Surrogate-model predictions

compound  case  theory  Eb (> 0 is attractive) for neutral defects [eV]
ferroelectric orthorhombic HfO2  La_Hf–As_O  estimated HSE06  2.38